Every entry in this file is a machine-learned estimate of what the listed functional would return, not a calculated or measured result. Some random noise has been added.

Applied to the Co(0001)-on-Al-terminated Ti2AlC(0001) (211 MAX structure) interface carrying 8.3 atoms/nm² of Cl (remark: not checked against measurements), ML-estimated DFT (r2SCAN) gives the work of separation (relaxed separated slabs minus the joined interface, per unit area, with the impurity on its preferred side) as 0.5 J/m2.
Estimated binding energy (positive if they attract) (between neutral defects) for the complex formed by a Li substitutional and Li at an interstitial site in Si (ML-estimated hybrid DFT (HSE06)): about 1.72 eV.
For a system consisting of Mo(110) bonded to Ru-terminated RuSi(111) (caesium chloride structure) with Cr impurities at 5.1e14 cm⁻² in between (remark: not checked against measurements), the ML-estimated DFT (r2SCAN) work of separation after relaxation is about 4.4 J/m2.
The predicted relaxed adhesion energy (work per area to split the interface, minimized over which surface keeps the impurity) for the Mo(110)/Mo2N(001) (anti-anatase structure) interface after the addition of P impurities at 5.5e14 cm⁻² (remark: this method has passed no lab check, and failed one on pairs that react), using ML-estimated r2SCAN+rVV10, is 2.9 J/m2.
